Formula; Symmetry; Theory; Estimated electronic band gap [eV]
La14Ti7CrCu8O46; P21/c; ML-G0W0 with spin-orbit coupling; 1.79
MgCr5Cd3AgS12; P-43m; an ML model of an optimally tuned hybrid with spin-orbit coupling; 2.17